# Estimates from a network trained on simulations for possibly hypothetical materials (not first-principles results)

Formula	Symmetry	Case	Theory	Remark	Result
bilayer Cu2As4S3Cl2	-	-	ML-r2SCAN+rVV10	this method failed a lab check	separation work 0.351 J m⁻²
monolayer ZrS2 on Y(0001)	-	-	ML-r2SCAN+rVV10 with HSE06 band edges	this method failed a lab check	φBn 0.44 eV
ordered Ga0.25Al0.75N	Pmn2_1	H_i center, at the allowed chemical potentials that minimize its formation energy	ML-r2SCAN with HSE06 band edges	further charges may be stable	formation energy (EF = Eg/2) 2.33 eV
HfPdPtIn	P-3m1	-	ML-r2SCAN	-	bulk modulus 163 GPa
SiGe (Ge fraction 0.09375)/SiGe (Ge fraction 0.6875) heterojunction grown on Si0.71875Ge0.28125(001)	-	-	ML-HSE06+SOC	this method failed a lab check	conduction band step from the first layer to the second layer 0.35 eV
plumbous sulfate (PbSO4)	I4_1/a	-	ML-HSE06	-	estimated VBM–CBM gap 5.47 eV
MgH22C10N3O6	P2/m	-	ML-r2SCAN+rVV10	-	valence-band hole effective mass 8.7 mₑ
Ti16PtSi31	C2	(211) surface	ML-r2SCAN	-	hydrogen adsorption energy calculated with the r²SCAN functional -0.39 eV
KCaBr3Cl2	Pnma	-	ML-r2SCAN	-	high-frequency dielectric constant 3.43
Rb2NaDyBr6	Fm-3m	-	ML-r2SCAN+rVV10	-	valence-band hole effective mass 1.66 mₑ
Ni12Al4C	P4/mmm	-	ML-r2SCAN	-	Drude plasma energy ħΩ_p 2.39 eV
HfTa26Zn27	Fm-3m	-	ML-r2SCAN	-	modulus of elasticity in shear 57 GPa
Pt3BiSbTe2	C2/m	-	ML-r2SCAN	-	modulus of elasticity in shear 24.4 GPa
TaNb2Te2Se4	P3m1	-	ML-r2SCAN+rVV10	-	bulk modulus 40.6 GPa
P63/mcm Hf5Ge3(0001) on P63/mmc AlTi4N3(0001)	-	-	ML-r2SCAN+rVV10	this method failed a lab check	interface separation energy 3.98 J m⁻²
BaSnO3/K0.5Ag0.5NbO3 heterojunction grown on LaAl0.25Sc0.75O3(001)	-	-	an ML model of a dielectric-dependent hybrid+SOC	this method failed a lab check	conduction band step from the first layer to the second layer -0.11 eV